orthorhombic LiLuHPO3 (Pnma) by ML-HSE -> optical dielectric constant 3.37
AgAlGeTe4 (P42/nnm) by ML-HSE -> optical dielectric constant 9.0
tetragonal InAsO4 (I4_1/amd) by ML-r²SCAN -> r2SCAN electronic dielectric constant 3.66
monoclinic In4SiO8 (C2/m) by ML-r²SCAN -> r2SCAN electronic dielectric constant 3.96
tetragonal Zr2Zn4Cu2GeO12 (P4_122) by ML-r²SCAN -> r2SCAN electronic dielectric constant 4.60
orthorhombic Au2S3 (Cmc2_1) by ML-HSE -> optical dielectric constant 8.1
MnZrTlO6 (P42nm) by ML-r2SCAN+U and HSE06 -> optical dielectric constant 6.56
monoclinic C12H26O2 (P2_1/c) by ML-r2SCAN and HSE06 -> optical dielectric constant 2.32